Values estimated by a neural network for materials that may not exist (not first-principles results)

Fe/H-terminated diamond(110) Schottky contact / ML-r2SCAN meta-GGA / interfacial energy σ: 3.44 J/m2
V$_{3}$Pd/H-terminated diamond(100) Schottky contact / ML-r2SCAN meta-GGA / interfacial energy σ: 2.52 J/m2
NbIr on GaP(110) / ML-r2SCAN meta-GGA / interfacial energy σ: 0.81 J/m2
ZrCr$_{2}$/AlN(0001) Schottky contact / ML-r2SCAN meta-GGA / interfacial energy σ: 1.77 J/m2
Ir$_{2}$Si/InGaAs$_{2}$(001) Schottky contact / ML-r2SCAN meta-GGA / interfacial energy σ: 1.05 J/m2
ZrOs$_{2}$/ZnS(110) Schottky contact / ML-r2SCAN meta-GGA / interfacial energy σ: 0.40 J/m2
Zr$_{3}$In/SiGe(110) Schottky contact / ML-r2SCAN meta-GGA / interfacial energy σ: -0.45 J/m2
Ir$_{2}$Si/ZnS(110) Schottky contact / ML-r2SCAN meta-GGA / interfacial energy σ: 1.36 J/m2
C49-TiSi2 on InAlP2(001) / ML-r2SCAN meta-GGA / interfacial energy σ: 0.50 J/m2
Ho/6H-SiC(0001) Schottky contact / ML-r2SCAN meta-GGA / interfacial energy σ: 0.69 J/m2
ZrCr$_{2}$/SiGe(100) Schottky contact / ML-r2SCAN meta-GGA / interfacial energy σ: -0.19 J/m2
RhSn/β-Ga$_{2}$O$_{3}$(001) Schottky contact / ML-r2SCAN meta-GGA / interfacial energy σ: 1.49 J/m2